Machine-learning estimates, not calculations

Crystal; Method; Remark; Work per unit area to separate the interface into two free surfaces [J m⁻²]
P4/nmm CaHI(001) on Pmc21 InGaN2(100) [wurtzite (11-20)]; ML-predicted r²SCAN+rVV10; -; 0.43
OsP2(010)/Sr3P2O8(01-15) junction; ML-predicted r²SCAN+rVV10; -; 0.71
CoSi2(111)/Nb3Te(111) junction; ML-predicted r²SCAN+rVV10; -; 3.78
Pnma SrNbO3(101) on Fm-3m NaCl(100); ML-predicted r²SCAN+rVV10; this method failed a lab check: work of separation; 1.09
V(110)/V3Sn(111) junction; ML-predicted r²SCAN+rVV10; -; 4.48
TmTl(110)/YPt2(110) junction; ML-predicted r²SCAN+rVV10; -; 3.05
Fd-3m YIr2(111) on Fm-3m TaN(100); ML-predicted r²SCAN+rVV10; -; 2.63
Nb(110)/Cu6Sn5(100) junction; ML-predicted r²SCAN+rVV10; -; 3.04
Rb2PtS2(011)/ZnO(10-10) junction; ML-predicted r²SCAN+rVV10; -; 0.68
SrTa2O6(100)/CaPtF6(01-12) junction; ML-predicted r²SCAN+rVV10; -; 1.04
RuAl(110)/IrGe(001) junction; ML-predicted r²SCAN+rVV10; -; 3.28
P6322 Ni3N(10-11) on P63mc MgTe(10-10); ML-predicted r²SCAN+rVV10; this method failed a lab check: work of separation; 1.87